A fitted model's guesses for real and hypothetical materials:

[ML-r2SCAN with HSE06 band edges] ZnBe3Se4 in P-43m, No. 215, Zn-site Al (AlZn), in the growth that favours it most (remark: further charges may be stable): defect formation energy at mid-gap = 0.15 eV
[ML-r2SCAN+rVV10 with HSE06 band edges] Co2GaAsTe4 in I-4, No. 82, Co-on-Ga antisite (CoGa), in the growth that favours it most (remark: further charges may be stable): defect formation energy at mid-gap = 0.61 eV
[an ML model of the study of a defect (r2SCAN, against HSE06's band edges)] Cu2ZnGeTeS3 in Cm, No. 8, Cu-site Al (AlCu) (remark: further charges may be stable): E_f(defect) at E_F = (E_V + E_C)/2 for the most favorable chemical potentials = 1.94 eV
[ML-r2SCAN with HSE06 band edges] BaSn(WO4)2 in C2/m, No. 12, O self-interstitial (O_i), in the growth that favours it most (remark: further charges may be stable): defect formation energy at mid-gap = 1.22 eV
[ML-r2SCAN+rVV10 with HSE06 band edges] TlHgAsS3 in Cmce, No. 64, Hg-site vanadium, in the growth that favours it most (remark: further charges may be stable): defect formation energy at mid-gap = 1.21 eV
[ML-r2SCAN with HSE06 band edges] Cr4Ga6O15 in R3, No. 146, Cr-site As (AsCr), in the growth that favours it most (remark: further charges may be stable): defect formation energy at mid-gap = 1.88 eV
[ML-r2SCAN with HSE06 band edges] scandium vanadate in Cmcm, No. 63, O-site N (N_O), in the growth that favours it most (remark: further charges may be stable): defect formation energy at mid-gap = 3.67 eV
[ML-r2SCAN with HSE06 band edges] strontium molybdate in P2/c, No. 13, Mo-site Nb (NbMo), in the growth that favours it most (remark: further charges may be stable): defect formation energy at mid-gap = 1.47 eV
[ML-r2SCAN+rVV10 with HSE06 band edges] RaPtS2 in Cmcm, interstitial H, in the growth that favours it most (remark: further charges may be stable): defect formation energy at mid-gap = 1.26 eV
[ML-r2SCAN with HSE06 band edges] MgGeP2 in I-42d, Zn on Mg's site, in the growth that favours it most (remark: further charges may be stable): defect formation energy at mid-gap = 0.08 eV
[an ML model of the study of a defect (r2SCAN+rVV10, against HSE06's band edges)] AgGaTeSe in I212121, interstitial Li (remark: further charges may be stable): E_f(defect) at E_F = (E_V + E_C)/2 for the most favorable chemical potentials = 0.79 eV
[an ML model of the study of a defect (r2SCAN, against HSE06's band edges)] MgCd3O4 in P-43m, interstitial H (remark: further charges may be stable): E_f(defect) at E_F = (E_V + E_C)/2 for the most favorable chemical potentials = -0.47 eV
[ML-r2SCAN with HSE06 band edges] barium calcium tungstate in R-3, No. 148, W-site Re (ReW), in the growth that favours it most (remark: further charges may be stable): defect formation energy at mid-gap = -0.79 eV
[ML-r2SCAN+rVV10 with HSE06 band edges] Ba3ScBi3 in C2/m, No. 12, Bi vacancy (VBi), in the growth that favours it most (remark: further charges may be stable): defect formation energy at mid-gap = 1.44 eV
[ML-r2SCAN+rVV10 with HSE06 band edges] BeAlAsTe in P6_3mc, No. 186, Be-on-Te antisite (BeTe), in the growth that favours it most (remark: further charges may be stable): defect formation energy at mid-gap = 3.19 eV
[ML-r2SCAN with HSE06 band edges] YGaS3 in R-3c, No. 167, Ga vacancy (VGa), in the growth that favours it most (remark: further charges may be stable): defect formation energy at mid-gap = 1.76 eV
[ML-r2SCAN with HSE06 band edges] bismuth tantalate in I4_1/amd, No. 141, Ta vacancy (VTa), in the growth that favours it most (remark: further charges may be stable): defect formation energy at mid-gap = 2.78 eV
[ML-r2SCAN+rVV10 with HSE06 band edges] SrMg2As2 in P-3m1, No. 164, Sr-site La (LaSr), in the growth that favours it most (remark: further charges may be stable): defect formation energy at mid-gap = -0.34 eV
[ML-r2SCAN+rVV10 with HSE06 band edges] Ba(OH)Br in Pnma, O vacancy, in the growth that favours it most (remark: further charges may be stable): defect formation energy at mid-gap = 1.56 eV
[ML-r2SCAN with HSE06 band edges] Bi4Ta2O11 in P-1, B on Ta's site, in the growth that favours it most (remark: further charges may be stable): defect formation energy at mid-gap = 1.43 eV
[ML-r2SCAN with HSE06 band edges] CsSb(PO4)2 in P-3, No. 147, Sb-site Sn (SnSb), in the growth that favours it most (remark: further charges may be stable): defect formation energy at mid-gap = 0.44 eV
[ML-r2SCAN+rVV10 with HSE06 band edges] Ba3P2Se8 in P2_1/c, No. 14, Se-site C (CSe), in the growth that favours it most (remark: further charges may be stable): defect formation energy at mid-gap = 4.25 eV
[ML-r2SCAN with HSE06 band edges] YSc3O6 in Ia-3, N on O's site, in the growth that favours it most (remark: further charges may be stable): defect formation energy at mid-gap = 1.77 eV
[an ML model of the study of a defect (r2SCAN, against HSE06's band edges)] YCu2ScTe2Se2 in P21/m, interstitial H (remark: further charges may be stable): E_f(defect) at E_F = (E_V + E_C)/2 for the most favorable chemical potentials = 1.63 eV
[ML-r2SCAN+rVV10 with HSE06 band edges] K2LaYUSe6 in R-3, No. 148, U-on-Y antisite (UY), in the growth that favours it most (remark: further charges may be stable): defect formation energy at mid-gap = 0.14 eV
[ML-r2SCAN with HSE06 band edges] AuCuS in Pnma, No. 62, Cu self-interstitial (Cu_i), in the growth that favours it most (remark: further charges may be stable): defect formation energy at mid-gap = 0.82 eV
[ML-r2SCAN with HSE06 band edges] BaCu2O2 in I4_1/amd, No. 141, Ba-site Sr (SrBa), in the growth that favours it most (remark: further charges may be stable): defect formation energy at mid-gap = 0.29 eV
[ML-r2SCAN with HSE06 band edges] Zn3SeS2 in Cc, No. 9, Se-on-S antisite (SeS), in the growth that favours it most (remark: further charges may be stable): defect formation energy at mid-gap = 0.02 eV
[an ML model of the study of a defect (r2SCAN+rVV10, against HSE06's band edges)] SrPbSeS in P2_1, No. 4, interstitial H (H_i) (remark: further charges may be stable): E_f(defect) at E_F = (E_V + E_C)/2 for the most favorable chemical potentials = 1.47 eV
[ML-r2SCAN with HSE06 band edges] CsNaTiS3 in C2/c, No. 15, Ti-site Al (AlTi), in the growth that favours it most (remark: further charges may be stable): defect formation energy at mid-gap = 0.65 eV
[ML-r2SCAN with HSE06 band edges] BaY2Si2O7F2 in P-1, No. 2, Si-site Al (AlSi), in the growth that favours it most (remark: further charges may be stable): defect formation energy at mid-gap = -0.23 eV
[ML-r2SCAN with HSE06 band edges] Fe3Al2Si3 in P-1, No. 2, Si-site Sb (SbSi), in the growth that favours it most (remark: further charges may be stable): defect formation energy at mid-gap = 2.04 eV